Surrogate-model predictions for materials that may not exist (not calculations)

[ML-r²SCAN] hexagonal U₄InAlO₂ (No. 187): Ranganathan–Ostoja-Starzewski anisotropy index = 0.182
[ML-r²SCAN] tetragonal Li₅NbGa₇Bi₇O₂₆ (No. 115): Ranganathan–Ostoja-Starzewski anisotropy index = 0.42
[ML-r2SCAN+rVV10] monoclinic CdAs₂O₄ (No. 14): Ranganathan–Ostoja-Starzewski anisotropy index = 1.66
[ML-r2SCAN+rVV10] NaCSO3F3 (P21/c): Ranganathan–Ostoja-Starzewski anisotropy index = 1.07
[ML-r²SCAN] monoclinic Hf₃ScAl₁₂Ga₄Ag₁₂ (No. 3): Ranganathan–Ostoja-Starzewski anisotropy index = 0.264
[ML-r2SCAN+rVV10] hexagonal Ba₂ScInTe₅ (No. 185): Ranganathan–Ostoja-Starzewski anisotropy index = 0.30
[ML-r²SCAN] monoclinic Tb₄Mg₃Ni₂ (No. 10): Ranganathan–Ostoja-Starzewski anisotropy index = 1.30
[ML-r²SCAN] monoclinic LaZnIn₂ (No. 6): Ranganathan–Ostoja-Starzewski anisotropy index = 0.54
[ML-r²SCAN] trigonal Ca₃Si₄NiB₃Pt₁₅ (No. 143): Ranganathan–Ostoja-Starzewski anisotropy index = 0.48
[ML-r²SCAN] tetragonal RbLiO (No. 129): Ranganathan–Ostoja-Starzewski anisotropy index = 4.4
[ML-r2SCAN+rVV10] orthorhombic Bi₃Cu₂ (No. 36): Ranganathan–Ostoja-Starzewski anisotropy index = 1.42
[ML-r²SCAN] hexagonal ScPdSb (No. 194): Ranganathan–Ostoja-Starzewski anisotropy index = 1.46
[ML-r²SCAN] cubic LiAl₇ (No. 225): Ranganathan–Ostoja-Starzewski anisotropy index = 0.036
[ML-r²SCAN] Y3CsAgAuV3 (Amm2): Ranganathan–Ostoja-Starzewski anisotropy index = 1.08
[ML-r²SCAN] Rh3PtIn4 (P4/mmm): Ranganathan–Ostoja-Starzewski anisotropy index = 1.39
[ML-r²SCAN] trigonal Sc₅Co₃Ag₃Ir₃ (No. 164): Ranganathan–Ostoja-Starzewski anisotropy index = 0.86